A machine-learned model estimated all of the following values to approximate the stated functional; they are not calculations or measurements. Some random noise has been added.

Surrogate HSE06 binding energy (cost of moving the two defects far apart, all species neutral) for a defect pair in quartz-type GeO2 with one S atom in an interstitial position next to an interstitial Mo atom: 4.0 eV.
If you need the neutral binding energy (referenced to the two isolated neutral defects, positive if pairing is favoured) for vanadium at an interstitial site and Cl at an interstitial site on neighbouring sites in BN (F-43m), surrogate HSE06 gives 4.67 eV.
The pair binding energy (energy of the isolated neutral defects minus that of the neutral pair) that surrogate HSE06 assigns to SrTiO3 (I4/mcm) with the N_O substitutional defect sitting right next to an extra Ru atom between lattice sites is 2.6 eV.
For Sb occupying one O site with an interstitial H atom as its nearest neighbour in In2O3, the pair binding energy (neutral charge states, negative if unbound) at the surrogate HSE06 level of theory is 0.4 eV.
Estimated binding energy (drop in energy from two distant neutral defects to one neutral pair) for Bi occupying one La site and As substituting for La side by side in La2O3 (surrogate HSE06): about 1.39 eV.
The binding energy (cost of moving the two defects far apart, all species neutral) that surrogate HSE06 assigns to the 1NN complex of Sc substituting for Hf with the Y_Hf substitutional defect in monoclinic HfO2 is 0.5 eV.
Note on the Cu-on-Mo substitution directly beside an extra Co atom on the monolayer in monolayer MoS2: defect-pair binding energy (all species neutral, positive for attraction) with surrogate HSE06 is 3.39 eV.
The pair binding energy obtained with surrogate HSE06 for Si2N2O containing an interstitial Hf atom and Cr on the Si sublattice as nearest neighbours (remark: all defects neutral) is about 6.1 eV.
What does surrogate HSE06 give for the defect-defect binding energy of monolayer WSe2 with the Bi-on-Se substitution sitting right next to an extra Ti atom on the monolayer (remark: all defects neutral)? 1.25 eV.
The value we adopt for the surrogate HSE06 defect binding energy (pair and separate parts all uncharged, positive means bound) of the nearest-neighbour configuration of the Zr interstitial and interstitial W in anatase TiO2 is -0.1 eV.
In surrogate HSE06, the neutral binding energy (referenced to the two isolated neutral defects, positive if pairing is favoured) associated with a defect pair in 4H-SiC with a single Ni interstitial next to the Re-on-Si substitution is 2.6 eV.
The value we adopt for the surrogate HSE06 binding energy (neutral pair relative to its separate neutral parts, positive if bound) of one Fe atom in place of a host Ga atom in the first coordination shell of Pd at an interstitial site in GaP is 0.82 eV.
Q: What is the surrogate HSE06 pair stabilization energy (energy saved by combining two neutral defects into a neutral complex) for a vacant In site and one Mn atom in place of a host In atom in adjacent positions in the zinc-blende InP lattice? A: 0.7 eV.
The surrogate HSE06 data give the defect binding energy (pair and separate parts all uncharged, positive means bound) for the 1NN complex of an extra Pd atom between lattice sites with one Sb atom in place of a host P atom in InP as about 0.1 eV.
For the nearest-neighbour configuration of substitutional Ca on the Zn site and the C interstitial in ZnO, the pair binding energy (neutral charge states, negative if unbound) at the surrogate HSE06 level of theory is about 0.2 eV.
Result for Be on the Ga sublattice directly beside an interstitial Ta atom in InGaZnO4 (remark: all defects neutral), surrogate HSE06 level, pairwise binding energy: 4.65 eV.
What does surrogate HSE06 give for the pairwise binding energy of the nearest-neighbour configuration of Zn at an interstitial site and a single P atom replacing F in CaF2 (Fm-3m) (remark: all defects neutral)? about 4.07 eV.
